Estimates for ideal, clean interfaces

Compound	Method	Remark	Result
Ca(001) on LaGaO3(100)	ML-estimated r²SCAN+rVV10	this method failed a lab check: a work of adhesion's change between two substrates	work of interfacial separation per unit area 2.2 J m⁻²
orthorhombic Pd3S(001)/cubic TaN(100) junction	ML-estimated r²SCAN+rVV10	-	interface separation energy 2.3 J m⁻²
pyrochlore Bi2Ru2O7(110)/cubic CoGa(110) junction	ML-estimated r²SCAN+rVV10	-	interface separation energy 2 J m⁻²
orthorhombic RuGa2(010)/rhombohedral CsICl2(01-12) junction	ML-estimated r²SCAN+rVV10	-	interface separation energy 1.2 J m⁻²
hexagonal Ti(10-10)/orthorhombic Fe3C(010) junction	ML-estimated r²SCAN+rVV10	-	interface separation energy 4.8 J m⁻²
I-42d CuPN2(101) on P42/mnm FeF2(001)	ML-estimated r²SCAN+rVV10	-	interface separation energy 1.2 J m⁻²
B20 PdGa(100)/orthorhombic TiSi(110) junction	ML-estimated r²SCAN+rVV10	-	interface separation energy 2.4 J m⁻²
Rh(111) on Ta-ended tungsten carbide-structured TaN(10−11)	ML-estimated r²SCAN+rVV10	this method has passed no lab check, and failed one on pairs that react	work of interfacial separation per unit area 5.2 J m⁻²
orthorhombic Si2N2O(010)/orthorhombic TlAgTe(001) junction	ML-estimated r²SCAN+rVV10	-	interface separation energy 1.1 J m⁻²
P42/mnm IrO2(110) on Fm-3m Al(111)	ML-estimated r²SCAN+rVV10	-	interface separation energy 3.6 J m⁻²
monoclinic Li3TaO4(001)/cubic CoAl2O4(100) junction	ML-estimated r²SCAN+rVV10	-	interface separation energy 1.9 J m⁻²
rhombohedral Bi(01-12)/hexagonal Hf5Ge3(10-10) junction	ML-estimated r²SCAN+rVV10	-	interface separation energy 2.3 J m⁻²
P4/mmm MnPt(110) on P-3m1 PtTe2(0001)	ML-estimated r²SCAN+rVV10	-	interface separation energy 1.6 J m⁻²
Bi(0001) on CoSi(110)	ML-estimated r²SCAN+rVV10	this method has passed no lab check, and failed one on pairs that react	work of interfacial separation per unit area 0.8 J m⁻²
R-3m LaCuO2(01-12) on I4mm Pb2ZrTiO6(110) [perovskite (100)]	ML-estimated r²SCAN+rVV10	-	interface separation energy 1.7 J m⁻²
cubic Ir(111)/CsCl-type NdHg(110) junction	ML-estimated r²SCAN+rVV10	-	interface separation energy 3.5 J m⁻²
fcc Pt(111)/η′-Cu6Sn5(110) junction	ML-estimated r²SCAN+rVV10	-	interface separation energy 3.1 J m⁻²
tetragonal TiAl3(001)/cubic RuS2(100) junction	ML-estimated r²SCAN+rVV10	this method failed a lab check: work of separation	interface separation energy 3.1 J m⁻²
Pbcn V2C(010) on Im-3m W(110)	ML-estimated r²SCAN+rVV10	-	interface separation energy 5.2 J m⁻²
hexagonal Nb2GaC(0001)/rhombohedral AgScO2(0001) junction	ML-estimated r²SCAN+rVV10	this method failed a lab check: work of separation	interface separation energy 2.3 J m⁻²
monoclinic Pt3Si(10-1)/orthorhombic LaScO3(100) junction	ML-estimated r²SCAN+rVV10	this method failed a lab check: work of separation	interface separation energy 1.7 J m⁻²
hexagonal NbN(10-11)/L12 CuAu3(110) junction	ML-estimated r²SCAN+rVV10	-	interface separation energy 3.3 J m⁻²
C40 NbGe2(10-10)/perovskite KMgH3(110) junction	ML-estimated r²SCAN+rVV10	this method failed a lab check: work of separation	interface separation energy 1.4 J m⁻²
cubic KMgF3(110)/tetragonal Ga2AsP(112) [zincblende (110)] junction	ML-estimated r²SCAN+rVV10	-	interface separation energy 0.8 J m⁻²